Estimates for ideal, clean interfaces

Calculations on the CuI (111)B (F-43m)/AlPO4 (0001) (P3121) interface with ML-r²SCAN+rVV10 yield a work of separation of 0.3 J/m².

With ML-r²SCAN+rVV10, we obtain for Fd-3m LaNi2(111) on R-3m RbHoS2(10-14) (remark: this method failed a lab check: work of separation) a work of separation of 1.2 J/m².

With ML-r²SCAN+rVV10, we obtain for the PrPt2 (110) (Fd-3m)/Nb (100) (Im-3m) interface a work of separation of 4 J/m².

With ML-r²SCAN+rVV10, we obtain for the HfRu (111) (Pm-3m)/AgCl (100) (Fm-3m) interface (remark: this method failed a lab check: work of separation) a work of separation of 2.3 J/m².

With ML-r²SCAN+rVV10, we obtain for the TiAl (110) (P4/mmm)/KSnAs (10-10) (P63mc) interface (remark: this method failed a lab check: work of separation) a work of separation of 1.5 J/m².

Calculations on the HfGe2 (010) (Cmcm)/VRh3 (110) (Pm-3m) interface with ML-r²SCAN+rVV10 yield a work of separation of 4.6 J/m².

With ML-r²SCAN+rVV10, we obtain for the Sr (001)–orthorhombic perovskite-type NaTaO3 (010) interface (remark: this method failed a lab check: a work of adhesion's change between two substrates) a work of separation of 1 J/m².

Calculations on the Te (10-10) (P3121)/ZrSe3 (001) (P21/m) interface with ML-r²SCAN+rVV10 yield a work of separation of 0.2 J/m².

With ML-r²SCAN+rVV10, we obtain for Fd-3m LuIr2(110) on P213 RhSi(110) a work of separation of 4.2 J/m².

Calculations on the AgAlS2 (101) (I-42d)/LaInO3 (001) (Pnma) interface with ML-r²SCAN+rVV10 yield a work of separation of 1.7 J/m².

Calculations on the NiSb (10-10) (P63/mmc)/TiO2 (101) (I41/amd) interface with ML-r²SCAN+rVV10 (remark: this method failed a lab check: work of separation) yield a work of separation of 0.4 J/m².

With ML-r²SCAN+rVV10, we obtain for the MoO2 (001) (P42/mnm)/Ca4Sb2O (001) (I4/mmm) interface (remark: this method failed a lab check: work of separation) a work of separation of 1.7 J/m².

With ML-r²SCAN+rVV10, we obtain for the CuS (0001) (P63/mmc)/LaCrO3 (110) (Pnma) interface (remark: this method failed a lab check: work of separation) a work of separation of 1.2 J/m².

With ML-r²SCAN+rVV10, we obtain for the SrRuO3 (010) (Pnma)/NdHg (110) (Pm-3m) interface a work of separation of 4.1 J/m².

With ML-r²SCAN+rVV10, we obtain for the TiB2 (0001) (P6/mmm)/Rb2S (111) (Fm-3m) interface (remark: this method failed a lab check: work of separation) a work of separation of 0.5 J/m².

With ML-r²SCAN+rVV10, we obtain for the Pb (111)–rock salt-type TiC (110) interface (remark: this method has passed no lab check, and failed one on pairs that react) a work of separation of 2 J/m².

Calculations on the MgAg (111) (Pm-3m)/NdCd (111) (Pm-3m) interface with ML-r²SCAN+rVV10 yield a work of separation of 1.9 J/m².

Calculations on the AuSn4 (001) (Ccce)/NiSi2 (111) (Fm-3m) interface with ML-r²SCAN+rVV10 yield a work of separation of 1.4 J/m².

With ML-r²SCAN+rVV10, we obtain for the CaTi2O4 (001) (Cmcm)/Ti3Ge (110) (I-4) interface a work of separation of 2.8 J/m².

With ML-r²SCAN+rVV10, we obtain for the Zn2PN3 (100) (Cmc21)/Cu3NbS4 (110) (P-43m) interface a work of separation of 0.8 J/m².

Calculations on the TaB (010) (Cmcm)/Pd (110) (Fm-3m) interface with ML-r²SCAN+rVV10 yield a work of separation of 5.5 J/m².

With ML-r²SCAN+rVV10, we obtain for the Mo (110)–SiO2 (001) (α-cristobalite type) interface (remark: this method failed a lab check: a work of adhesion's change between two substrates) a work of separation of 2.4 J/m².

With ML-r²SCAN+rVV10, we obtain for the CsHgF3 (100) (Pm-3m)/Ca4Sb2O (001) (I4/mmm) interface a work of separation of 2.4 J/m².

With ML-r²SCAN+rVV10, we obtain for the ScSe (100) (Fm-3m)/HfN (100) (Fm-3m) interface a work of separation of 0.9 J/m².